Neural-network predictions (not simulated directly)

According to ML-HSE06, amorphous Si88Ti12 oxynitride with 18% N (remark: a learned potential made the glass) has a predicted gap with tail states of 3.42 eV.

According to ML-r²SCAN+rVV10, Be(0001) in contact with Nb-ended 211 MAX-structured Nb2AlC(0001) (remark: this method failed a lab check) has a work of separation of 4.62 J/m².

According to ML-r2SCAN, Y2TeO6 in C2/m, No. 12 has an electronic permittivity by r2SCAN of 3.83.

At the ML-r²SCAN, from the Fermi surface level, Nb2PtIn in P4/mmm, No. 123 shows a mean plasma frequency of 5.30 eV.

At the ML-HSE06+SOC level, the CdSe0.875S0.125/MgTe heterojunction on ZnTe(001) (remark: this method failed a lab check) shows an electron barrier from the first layer into the second of 1.72 eV.

At the ML-r²SCAN+rVV10 with HSE06 band edges level, a Cu2ZnGeSe4(001) (I-42m)/Y3TaO7(110) (C2221) stack shows a valence offset (film less substrate) of 2.78 eV.

According to ML-HSE06, Ag2Cr3NbS8 in C2/m, No. 12 has an electronic permittivity of 10.6.

At the ML-r2SCAN level, the (011) surface of ScHO in Pnma shows an ionization energy of 6.11 eV.

At the ML-r²SCAN with HSE06's shift level, amorphous La53Ca47 oxide (remark: a learned potential made the glass; this method failed a lab check) shows a predicted Tauc gap of 4.62 eV.

At the ML-r2SCAN level, aluminum containing dissolved tantalum at 800 kelvin shows a free energy of segregation to grain boundaries of -0.31 eV.

At the ML-r²SCAN+rVV10 with HSE06 band edges level, Ni(001) in contact with berlinite-structured GaPO4(01−12) shows an electron barrier of 2.49 eV.

According to ML-r2SCAN, RbPdIO6 in P6322 (at 300 K) has an isotopically pure lattice thermal conductivity of 7.7 W/(m K).

According to ML-HSE06, C6H4CuN4O2 in P212121, No. 19 has a predicted band gap of 3.35 eV.

According to ML-r²SCAN with HSE06 band edges, a vacant Br site in Mg8B5N10Br in Imma, No. 74 (remark: further charges may be stable) has a transition level above valence band (+1/0) of 3.05 eV.

According to ML-r²SCAN+rVV10, Y3VCu2BiAs2 in P4mm, No. 99 (remark: without LO-TO splitting) has a highest zone-center phonon frequency of 241 cm-1.

According to an ML model of a dielectric-dependent hybrid+SOC, β-AlIn0.25Ga0.75O3/β-Ga2O3 on β-Al1.25Ga0.75O3(010) (remark: this method failed a lab check) has an electron barrier from the first layer into the second of -0.62 eV.